## tetragonal B2In2Pt8Y3 in P4/mmm, tetragonal
ML-r²SCAN results
shear modulus: 50 GPa

## orthorhombic CaGdLaO4 in Pnma, orthorhombic
ML-r²SCAN results
shear modulus: 54 GPa

## tetragonal Co2FeNPt in P4/mmm, tetragonal
ML-r²SCAN results
shear modulus: 97 GPa

## orthorhombic DyGa2Pt in Cmcm, orthorhombic
ML-r²SCAN results
shear modulus: 58 GPa

## cubic Ga3RuSr in Pm-3m, cubic
ML-r²SCAN results
shear modulus: 47.4 GPa

## triclinic ordered Cs1.5K0.5Se in P1, triclinic
ML-r2SCAN+rVV10 results
shear modulus: 5.3 GPa

## CaY2Al in Immm
ML-r²SCAN results
shear modulus: 28.6 GPa

## Hf5Zr3TiNiOs in R-3m
ML-r²SCAN results
shear modulus: 55 GPa

## monoclinic Fe3Si2Ti in C2/m, monoclinic
ML-r²SCAN results
shear modulus: 115 GPa

## MgSiO3 in Cmcm
ML-r2SCAN+rVV10 results
shear modulus: 144 GPa

## hexagonal GdInMg in P-62m, hexagonal
ML-r²SCAN results
shear modulus: 41.0 GPa

## cubic CrO4Rb2 in Fd-3m, cubic
ML-r²SCAN results
shear modulus: 15.3 GPa

## tetragonal Ag2Al3AuIn6Zr36 in P-4m2, tetragonal
ML-GGA-PBEsol results
shear modulus: 46.3 GPa

## monoclinic BaCaO5Y2 in C2, monoclinic
ML-r²SCAN results
shear modulus: 63 GPa

## Nb2W3Mo4 in I4/mmm
ML-r²SCAN results
shear modulus: 120 GPa

## tetragonal Ga4Si in I-4, tetragonal
ML-r²SCAN results
shear modulus: 29.0 GPa

## rhombohedral Ni4O6Pt in R-3c, rhombohedral
ML-r²SCAN results
shear modulus: 76 GPa

## rhombohedral Ge3Sn4Sr in R-3m, rhombohedral
ML-r²SCAN results
shear modulus: 31.1 GPa

## CaPd2Al4 in P42/mnm
ML-r²SCAN results
shear modulus: 42.3 GPa

## orthorhombic Co6Cu3Ga2Si in Immm, orthorhombic
ML-r²SCAN results
shear modulus: 82 GPa

## orthorhombic La2Ni4O5 in Fmmm, orthorhombic
ML-r²SCAN results
shear modulus: 47.8 GPa

## orthorhombic ordered LiBeSb0.75As0.25 in Immm, orthorhombic
ML-r2SCAN+rVV10 results
shear modulus: 38.2 GPa

## K2Ca2Y2Sc2PoS8 in P-1
ML-r2SCAN+rVV10 results
shear modulus: 35.5 GPa

## orthorhombic CaF6Ge in Imm2, orthorhombic
ML-r²SCAN results
shear modulus: 16.2 GPa

## tetragonal ErLu2Sc12W15 in P4/mmm, tetragonal
ML-r²SCAN results
shear modulus: 49 GPa

## monoclinic C12H9BrO in Cc, monoclinic
ML-r2SCAN+rVV10 results
shear modulus: 4.75 GPa

## monoclinic N4O3Ti5 in C2/m, monoclinic
ML-GGA-PBEsol results
shear modulus: 122 GPa

## monoclinic Al3CdSb5 in P2/c, monoclinic
ML-r2SCAN+rVV10 results
shear modulus: 22.8 GPa

## cubic CuGaLiSc in F-43m, cubic
ML-r²SCAN results
shear modulus: 54 GPa

## Ti48Al14Ga5CoRh6 in R3
ML-r²SCAN results
shear modulus: 68 GPa

## tetragonal Ba8Sc in I4/mmm, tetragonal
ML-GGA-PBEsol results
shear modulus: 5.9 GPa

## orthorhombic AsBeO3 in Pnna, orthorhombic
ML-r²SCAN results
shear modulus: 41.6 GPa